- Na5Mg3Mo2N9 (No. 2): ML-r2SCAN meta-GGA elastic constant (C66) 40.9 GPa
- HoRu2Sb2 (No. 139): ML-r2SCAN meta-GGA elastic constant (C66) 76.9 GPa
- TaZnAl (Imma): ML-r2SCAN meta-GGA elastic constant (C66) 128.4 GPa
- NiPd2Al6 (No. 79): ML-r2SCAN meta-GGA elastic constant (C66) 57.8 GPa
- LiSn4Rh7F45 (No. 2): ML-r2SCAN+rVV10 elastic constant (C66) 16.4 GPa
- La4MnNi4P8Ru3 (No. 6): ML-r2SCAN meta-GGA elastic constant (C66) 73.8 GPa
- Ca2FePt3Pd4 (No. 115): ML-r2SCAN meta-GGA elastic constant (C66) 52.4 GPa
- Ag2Al2PbO6 (C2/m): ML-r2SCAN meta-GGA elastic constant (C66) 72.5 GPa
- Ca2SeGe3 (No. 8): ML-r2SCAN meta-GGA elastic constant (C66) 30.9 GPa
- Sr3Ru4Au2 (No. 12): ML-r2SCAN meta-GGA elastic constant (C66) 31.0 GPa
- BaV(TaO4)2 (No. 12): ML-r2SCAN+U elastic constant (C66) 47.3 GPa
- CaCo9Si4 (No. 140): ML-r2SCAN meta-GGA elastic constant (C66) 74.6 GPa
- MnTiSn (No. 139): ML-r2SCAN meta-GGA elastic constant (C66) 76.5 GPa
- La2In2Al (No. 12): ML-r2SCAN meta-GGA elastic constant (C66) 33.6 GPa
- Ir4SnBi2Zn (No. 139): ML-r2SCAN+rVV10 elastic constant (C66) 74.0 GPa
- CoSbF5 (Pbcm): ML-r2SCAN meta-GGA elastic constant (C66) 20.2 GPa
- Sr2PdAuMn4 (No. 38): ML-r2SCAN meta-GGA elastic constant (C66) 29.3 GPa
- MnIn2SbO8 (No. 65): ML-r2SCAN+U elastic constant (C66) 28.3 GPa
- C4H14N2O10Te2Nb2 (No. 2): ML-r2SCAN+U+rVV10 elastic constant (C66) 15.3 GPa
- LiHC2O2 (No. 2): ML-r2SCAN meta-GGA elastic constant (C66) 16.5 GPa
- Sc2RuNiAl4 (No. 12): ML-r2SCAN meta-GGA elastic constant (C66) 80.3 GPa
- K3NpSn2Se6 (C2/m): ML-r2SCAN+rVV10 elastic constant (C66) 19.1 GPa
- Ni3Ir8 (C2/m): ML-r2SCAN meta-GGA elastic constant (C66) 210.1 GPa
- SrMnMg2 (No. 11): ML-r2SCAN meta-GGA elastic constant (C66) 21.4 GPa
- MgHfGaAl (No. 47): ML-r2SCAN meta-GGA elastic constant (C66) 77.5 GPa
- LuRuGa2 (No. 63): ML-r2SCAN meta-GGA elastic constant (C66) 33.2 GPa
- La2CuSb (Pnma): ML-r2SCAN+rVV10 elastic constant (C66) 31.3 GPa
- SrCo2Ga5 (No. 71): ML-r2SCAN meta-GGA elastic constant (C66) 56.9 GPa
- Rh5SbTe (No. 123): ML-r2SCAN meta-GGA elastic constant (C66) 90.2 GPa
- Ac6Si3O (Cmc21): ML-r2SCAN meta-GGA elastic constant (C66) 22.9 GPa
- K2(H3PO4)(SeO4) (Pc): ML-r2SCAN meta-GGA elastic constant (C66) 12.4 GPa
- BaScV2In2S4O18 (No. 10): ML-r2SCAN+U elastic constant (C66) 32.0 GPa